Machine-learning estimates, not calculations

Interstitial Be in the first coordination shell of substitutional Nb on the Hf site in monoclinic HfO2 was studied in ML-estimated HSE06, where its equilibrium binding energy at the host's own trapped hole's level equals -0.3 eV.

Within ML-estimated HSE06, one Nb atom in place of a host Ga atom paired with Cd occupying one Ga site at nearest-neighbour distance in hexagonal GaN is found to have an association energy for Cd_Ga(-1) + Nb_Ga(+2) → Cd_Ga–Nb_Ga(+1) of 1.13 eV.

Within ML-HSE06, substitutional Be on the Al site as a nearest neighbour of one Cd atom in place of a host Al atom in α-Al2O3 is found to have a charge-conserving binding energy for Be_Al(0) + Cd_Al(-1) → Be_Al–Cd_Al(-1) of 0.41 eV.

A nearest-neighbor pair of an extra, interstitial K atom and a F_i interstitial in silicon was studied in ML-HSE06, where its charge-neutral pair binding energy equals 1.54 eV.

Y on Si's site next to interstitial O in low quartz (SiO2) was studied in ML-predicted HSE06, where its binding energy (positive if they attract) (Y_Si(+1) + O_i(+1) → Y_Si–O_i(+2)) equals 2 eV.

Within surrogate DFT-HSE06, S on C's site next to interstitial vanadium (V, which isn't a vacancy) in 4H-SiC (space group P63mc) is found to have a pairing energy ((S(C)-vanadium(i))^{••••} formed from S(C)^{••} + vanadium(i)^{••}, energy released on pairing) of -1.76 eV.

Within surrogate HSE06, a single H interstitial in the first coordination shell of the Ti_Zn substitutional defect in wurtzite ZnO is found to have a binding energy at E_F = the valence band's top of -0.92 eV.